Estimated by a model fitted to DFT

crystal, functional, remark, work of separation [J/m²]
cubic LaSb(100) grown on cubic In₂O₃(100), ML-estimated r2SCAN+rVV10, this method failed a lab check: work of separation, 2.1
P63/mmc Pt2Si3(0001) on Pnma BaCu2S2(101), ML-estimated r2SCAN+rVV10, this method failed a lab check: work of separation, 1.5
Fm-3m Cu(100) on C2/m Lu2Si2O7(110), ML-estimated r2SCAN+rVV10, this method failed a lab check: work of separation, 0.9
cubic LaMg(100) grown on tetragonal Hf₃Si₂(111), ML-estimated r2SCAN+rVV10, -, 2.5
cubic K₂SnCl₆(110) grown on NaCl-type NaH(100), ML-estimated r2SCAN+rVV10, -, 0.2
hexagonal PtSb(101̄0) grown on rhombohedral RbDyS₂(0001), ML-estimated r2SCAN+rVV10, this method failed a lab check: work of separation, 0.3
hexagonal Mg(0001) grown on rhombohedral Ba₂BiSbO₆(0001), ML-estimated r2SCAN+rVV10, this method failed a lab check: work of separation, 1.2
hexagonal WC(101̄0) grown on cubic MgPd(110), ML-estimated r2SCAN+rVV10, -, 3
hexagonal Ti₂GaC(101̄0) grown on tetragonal HgCdTe₂(112) [zincblende (110)], ML-estimated r2SCAN+rVV10, this method failed a lab check: work of separation, 1.1
Be(0001) on W5Si3(101) (W5Si3 structure), ML-estimated r2SCAN+rVV10, "this method has passed no lab check, and failed one on pairs that react", 3.4
cubic Pd₃Sn(100) grown on orthorhombic PbBr₂(001), ML-estimated r2SCAN+rVV10, this method failed a lab check: work of separation, 1.1
orthorhombic LaOS(201) grown on cubic LaP(100), ML-estimated r2SCAN+rVV10, -, 1.2
P63/mmc Ti(0001) on I4/mmm SnF4(001), ML-estimated r2SCAN+rVV10, this method failed a lab check: work of separation, 4.7
bcc Cr(110) grown on cubic Fe₄N(100), ML-estimated r2SCAN+rVV10, -, 4.6
interface between Au(001) and Al-terminated LiAlO₂(101), ML-estimated r2SCAN+rVV10, this method failed a lab check: a work of adhesion's change between two substrates, 0.9
α-Ti₃AlC₂(0001) grown on cubic LaRu₂(100), ML-estimated r2SCAN+rVV10, -, 3.9
fcc Ac(100) grown on AuCu3-type TmIn₃(100), ML-estimated r2SCAN+rVV10, -, 1.9
rhombohedral CuInO₂(011̄2) grown on cubic PbTe(110), ML-estimated r2SCAN+rVV10, -, 0.6
cubic TmMg(110) grown on hexagonal Hf₂S(101̄0), ML-estimated r2SCAN+rVV10, -, 2.1
α-BaCu₂S₂(100) grown on cubic BaSnO₃(100), ML-estimated r2SCAN+rVV10, -, 1.5
I4/m Hf5Te4(110) on P63/mmc Tb(0001), ML-estimated r2SCAN+rVV10, -, 1.9
orthorhombic Pd₂B(110) grown on tetragonal MgH₂(100), ML-estimated r2SCAN+rVV10, this method failed a lab check: work of separation, 1.4
tetragonal NbPd₃(001) grown on orthorhombic Ba₃P₄(010), ML-estimated r2SCAN+rVV10, this method failed a lab check: work of separation, 2
P63/mmc Tb(0001) on Cmcm BaPd(111), ML-estimated r2SCAN+rVV10, -, 1.7